{"formula": "TiAl (101) on Li₃PO₄ (110)", "xc": "ML-r2SCAN+rVV10", "remark": "this method failed a lab check", "work of separation [J/m²]": 0.61}
{"formula": "Ag(111) on InTaO4(010) (wolframite structure)", "xc": "ML-r2SCAN+rVV10", "remark": "this method failed a lab check", "work of separation [J/m²]": 1.00}
{"formula": "K (110) on W-ended WC (0001)", "xc": "ML-r2SCAN+rVV10", "remark": "this method failed a lab check", "work of separation [J/m²]": 1.09}
{"formula": "Mg (0001) on SrSnO₃ (001)", "xc": "ML-r2SCAN+rVV10", "remark": "this method failed a lab check", "work of separation [J/m²]": 2.50}
{"formula": "Pt₃Sn (111) on Al-ended LiAlO₂ (101)", "xc": "ML-r2SCAN+rVV10", "remark": "this method failed a lab check", "work of separation [J/m²]": 1.50}
{"formula": "Nb(110) on Mo-ended Mo3Si(110) (A15 structure)", "xc": "ML-r2SCAN+rVV10", "remark": "this method failed a lab check", "work of separation [J/m²]": 4.64}
{"formula": "Cd (0001) on CaMoO₄ (001)", "xc": "ML-r2SCAN+rVV10", "remark": "this method failed a lab check", "work of separation [J/m²]": 0.37}
{"formula": "Pt₃Sn (111) on VSi-ended V₃Si (001)", "xc": "ML-r2SCAN+rVV10", "remark": "this method failed a lab check", "work of separation [J/m²]": 4.14}
{"formula": "La (111) on WO₃ (1̄01)", "xc": "ML-r2SCAN+rVV10", "remark": "this method failed a lab check", "work of separation [J/m²]": 3.32}
{"formula": "Pb (111) on TaN-ended Ta₂N (101̄1)", "xc": "ML-r2SCAN+rVV10", "remark": "this method failed a lab check", "work of separation [J/m²]": 1.36}
{"formula": "Fe (110) on B-ended AlB₂ (101̄4)", "xc": "ML-r2SCAN+rVV10", "remark": "this method failed a lab check", "work of separation [J/m²]": 3.76}
{"formula": "V (110) on AlF₃ (112̄0)", "xc": "ML-r2SCAN+rVV10", "remark": "this method failed a lab check", "work of separation [J/m²]": 1.05}
{"formula": "Re (0001) on NaCl (110)", "xc": "ML-r2SCAN+rVV10", "remark": "this method failed a lab check", "work of separation [J/m²]": 0.60}
{"formula": "RuAl (110) on Al-ended Ti₂AlN (0001)", "xc": "ML-r2SCAN+rVV10", "remark": "this method failed a lab check", "work of separation [J/m²]": 4.11}
{"formula": "Nb (110) on Si-ended RuSi (111)", "xc": "ML-r2SCAN+rVV10", "remark": "this method failed a lab check", "work of separation [J/m²]": 4.18}
{"formula": "NiAl (110) on Y₂O₃ (110)", "xc": "ML-r2SCAN+rVV10", "remark": "this method failed a lab check", "work of separation [J/m²]": 1.32}
{"formula": "TiAl (101) on MgF₂ (100)", "xc": "ML-r2SCAN+rVV10", "remark": "this method failed a lab check", "work of separation [J/m²]": 0.55}
{"formula": "CuAu (101) on Li-ended LiAlO₂ (101)", "xc": "ML-r2SCAN+rVV10", "remark": "this method failed a lab check", "work of separation [J/m²]": 0.64}
{"formula": "Pb (111) on corundum-structured In₂O₃ (011̄2)", "xc": "ML-r2SCAN+rVV10", "remark": "this method failed a lab check", "work of separation [J/m²]": 1.03}
{"formula": "Na (110) on ZnWO₄ (010)", "xc": "ML-r2SCAN+rVV10", "remark": "this method failed a lab check", "work of separation [J/m²]": 0.86}
{"formula": "Na (110) on α-cristobalite-structured SiO₂ (101)", "xc": "ML-r2SCAN+rVV10", "remark": "this method failed a lab check", "work of separation [J/m²]": 0.20}
{"formula": "Cr (110) on BeAl₂O₄ (101)", "xc": "ML-r2SCAN+rVV10", "remark": "this method failed a lab check", "work of separation [J/m²]": 1.84}
{"formula": "AgMg (110) on Al₂SiO₅ (001)", "xc": "ML-r2SCAN+rVV10", "remark": "this method failed a lab check", "work of separation [J/m²]": 1.21}
{"formula": "W(110) on LiF(001) (rock salt structure)", "xc": "ML-r2SCAN+rVV10", "remark": "this method failed a lab check", "work of separation [J/m²]": 0.37}